Estimates from a network trained on simulations for materials that may not exist.

| Compound | Space group | Method | Average electron effective mass [m_e] |
|---|---|---|---|
| Ir₂Tl₃Y₂RbCl₁₆ | #10 | ML-r²SCAN+rVV10 | 2.5 |
| InTl₅Na₂H₂Cl₁₂ | #146 | ML-r²SCAN+rVV10 | 1.4 |
| LaGdK₂S₄ | #164 | ML-r²SCAN+rVV10 | 0.8 |
| Cr₂PbBaO₅ | #2 | ML-r²SCAN+U | 1.5 |
| Rb3CoCl5 | I4/mcm | ML-r²SCAN+U+rVV10 | 35 |
| CsPrBr4 | P4/nbm | ML-r²SCAN+rVV10 | 1.4 |
| TaScNiMgO₆ | #143 | ML-r²SCAN+rVV10 | 10 |
| ScBaO₂F | #123 | ML-r2SCAN meta-GGA | 0.8 |
| C₂₂H₂₆MnF₂N₆O₁₂ | #2 | ML-r²SCAN+rVV10 | 7 |
| Al₃GaOs₂ | #5 | ML-r2SCAN meta-GGA | 1.0 |
| C₁₄H₁₀BrN₃O₃ | #1 | ML-r²SCAN+rVV10 | 8 |
| Ca2P2O7 | C2/m | ML-r2SCAN meta-GGA | 0.5 |
| Ca2CoTeO6 | P21/c | ML-r²SCAN+U | 0.5 |
| Cs3AsSe3 | C2/m | ML-r²SCAN+rVV10 | 1.9 |
| In₃LaGe₂O₁₀ | #161 | ML-r2SCAN meta-GGA | 0.3 |
| CdCaCs₂P₂ | #115 | ML-r2SCAN meta-GGA | 0.24 |
| VBi₁₅Ba₂₄O₆₄ | #160 | ML-r2SCAN meta-GGA | 0.7 |
| Tl2CaMgCl6 | R-3 | ML-r²SCAN+rVV10 | 0.7 |
| CsP3O8 | P-1 | ML-r²SCAN+U | 0.6 |
| rubidium tetrachlorogallate | #62 | ML-r²SCAN+rVV10 | 0.6 |
| Sn₃Mn₈TiS₁₆ | #9 | ML-r2SCAN meta-GGA | 1.1 |
| TiFeCu₄O₆ | #8 | ML-r²SCAN+U | 6 |
| C₁₀H₁₀MgN₄O₁₀ | #4 | ML-r²SCAN+rVV10 | 9 |
| Mo₃Fr₆At₈I₄Cl₆ | #123 | ML-r²SCAN+rVV10 | 3 |
| Ca₄PI₅ | #12 | ML-r²SCAN+rVV10 | 0.6 |
| CuH₂C₂NO₃ | #58 | ML-r2SCAN meta-GGA | 2.6 |
| Be₆K₃Cs₂B₉O₂₂ | #31 | ML-r2SCAN meta-GGA | 0.6 |
| Hf₄Lu₂BaS₁₂ | #6 | ML-r2SCAN meta-GGA | 0.8 |
| LiVCl6 | R-3 | ML-r²SCAN+rVV10 | 2.3 |
| Ag3Sn2Ge3P6 | I-43m | ML-r2SCAN meta-GGA | 0.26 |
| AgCuF4 | C2/c | ML-r2SCAN meta-GGA | 3 |
| AgLa₂LiO₂Se₂ | #115 | ML-r2SCAN meta-GGA | 0.4 |